A fitted model's guesses for known or invented materials (not calculations).

When Ag2PtAlSe4 in I-42m is calculated with ML-HSE, the estimated band gap is 0.00 eV.
When a Nb-for-Mo substitution in Ra2MnMoO6 in Fm-3m is calculated with ML-r²SCAN with HSE06 band edges (remark: further charges may be stable), the transition level above valence band (0/-1) is 0.57 eV.
We ran ML-r²SCAN on Ca71Sr22Cu7 glass (at.%) (remark: a learned potential made the glass; the modulus is about 15% above a fully relaxed glass's) and found that its Young's modulus is 16.7 GPa.
We ran ML-r²SCAN+rVV10 with HSE06 band edges on VNi3(001) (I4/mmm) deposited on CaS(100) (Fm-3m) (remark: this method failed a lab check) and found that its electron barrier is 0.45 eV.
When H25C23 in Amm2 is calculated with ML-r²SCAN+rVV10, the estimated band gap is 1.21 eV.
When a Se-for-Br substitution in Nb3SBr7 in P3m1 is calculated with ML-r²SCAN+rVV10 with HSE06 band edges (remark: further charges may be stable), the transition level above valence band (+1/0) is 0.14 eV.
We ran ML-r²SCAN on CeCdAsN in P4/nmm and found that its shear modulus is 38.9 GPa.
We ran ML-r²SCAN+rVV10 on In5As3Te3 in Cc and found that its bulk modulus is 40.5 GPa.